Rough figures, taken from calculations and perturbed at random.

This section concerns a substitutional Fe impurity at the Ga site paired with a substitutional Mg impurity at the Ga site in β-Ga2O3 (C2/m, No. 12), whose charge-state transition level (0/1-) referenced to the VBM in approximate HSE is about 0.8 eV.
In this work, the charge-state transition level (1-/3-) referenced to the VBM for a substitutional Ge impurity at the Si site paired with a Si-on-N antisite defect in beta-N4Si3 (remark: some electrons of Ge_Si–Si_N(-3) may be the host's own; Ge_Si–Si_N can rearrange into a lower defect) at the approximate r²SCAN level is about 4.51 eV.
With approximate r²SCAN, the charge-state transition level (2+/1+) referenced to the VBM for Ca on Al's site next to Hf on Al's site in wurtzite AlN (P63mc) is -0.35 eV.
[approximate HSE] The charge-state transition level (0/1-) referenced to the VBM for a substitutional Lu impurity at the Hf site paired with a substitutional W impurity at the Hf site in monoclinic HfO2 (P2_1/c, No. 14) is 4.0 eV.
Within the approximate HSE approximation, the charge-state transition level (1+/0) referenced to the VBM for Sn on Hf's site next to Y on Hf's site in monoclinic HfO2 (P21/c) takes the value 0.38 eV.
The approximate HSE charge-state transition level (0/1-) referenced to the VBM for a substitutional Be impurity at the Ga site paired with a substitutional Fe impurity at the Ga site in GaN is 0.75 eV.
Result for a substitutional C impurity at the O site paired with a substitutional Mg impurity at the Zr site in baddeleyite (O2Zr) (remark: the host may rearrange around C_O–Mg_Zr(+6); C_O–Mg_Zr(+6) may not be converged), approximate HSE level, charge-state transition level (6+/4+) referenced to the VBM: about 0.72 eV.
Applied to a substitutional Si impurity at the Hf site in monoclinic HfO2 (P2_1/c, No. 14) (remark: some electrons of Si_Hf(-2) may be the host's own), approximate r²SCAN gives the charge-state transition level (1-/2-) referenced to the VBM as 4.22 eV.
The approximate HSE result for the charge-state transition level (3+/2+) referenced to the VBM of Al on Zr's site next to N on O's site in monoclinic ZrO2 (P21/c) is about 1.53 eV.
Method: approximate r²SCAN; property: charge-state transition level (1+/0) referenced to the VBM; structure: a substitutional C impurity at the Si site paired with a substitutional C impurity at the Si site in alpha-quartz O2Si (remark: C_Si–C_Si(0) may not be converged); value: 1.8 eV.
If approximate HSE is used for a substitutional Hf impurity at the Si site paired with a substitutional O impurity at the N site in β-N4Si3 (remark: the host may rearrange around Hf_Si–O_N(-1)), the resulting charge-state transition level (1+/1-) referenced to the VBM is about 4.2 eV.
We consider a substitutional Al impurity at the Ge site paired with a substitutional Ga impurity at the Ge site in tetragonal GeO2, for which the approximate HSE charge-state transition level (0/1-) referenced to the VBM is about 0.3 eV.
As for a substitutional Si impurity at the Sc site paired with a substitutional Si impurity at the Sc site in cubic O3Sc2, the charge-state transition level (0/2-) referenced to the VBM with approximate HSE comes out at 5.1 eV.
